Formula; Symmetry; Functional; Energy width ΔE of the hyperbolic window [eV]
TiMg3Te2; Immm; ML-r2SCAN+rVV10; 0.020
CoMgBa2La; P4/mmm; ML-r2SCAN; 0.000
ZnCo5Mg2B2; P4/mbm; ML-r2SCAN; 0.000
HfScS3; P-6c2; ML-r2SCAN; 0.618
Mg2La6Ca; C2/m; ML-r2SCAN; 0.000
BaMn2AuGe; I4mm; ML-r2SCAN; 0.000
ScBaBN; P4/nmm; ML-r2SCAN; 0.001
Fe5GeTeAs; Fmmm; ML-r2SCAN; 0.000
Mg2Zr; R-3m; ML-r2SCAN; 0.000
Bi2AsSe; I4/mmm; ML-r2SCAN+rVV10; 0.000
Sn3Rh2Li3; R3m; ML-r2SCAN; 0.000
IrCo; P4/mmm; ML-r2SCAN; 0.000
Re11CuLa; C2/m; ML-r2SCAN; 0.000
HfPd2Si; P4/mmm; ML-r2SCAN; 0.000
YAu2SbRh; I-4m2; ML-r2SCAN; 0.000
Ba2As; P-3m1; ML-r2SCAN+rVV10; 0.057
Co3Ti2Sc; P4/mmm; ML-r2SCAN; 0.000
Ga4Sc; P2_1/m; ML-r2SCAN; 0.000
Cu4In3Mg; I4/mmm; ML-r2SCAN; 0.000
CaMg6ZrGe2; C2/m; ML-r2SCAN; 0.000
Pd5RhB4; C2/m; ML-r2SCAN; 0.000
Zn4PdTb5; P4/mmm; ML-r2SCAN; 0.000
RhTi10Sb5; I422; ML-r2SCAN; 0.000
YMg9; Cmmm; ML-r2SCAN; 0.000
Pd3VSc2; R-3m; ML-r2SCAN; 0.000
ScRh3Sb; I4mm; ML-r2SCAN; 0.000
Ca5Si6; Cmmm; ML-r2SCAN; 0.001
Ir5W4V; P4/mmm; ML-r2SCAN; 0.000
MoZrMg; P4/nmm; ML-r2SCAN; 0.000
Pd2AuCo; P4/mmm; ML-r2SCAN; 0.000
CuRu2Sc6; Immm; ML-r2SCAN; 0.000
GeRhPd; Imma; ML-r2SCAN; 0.000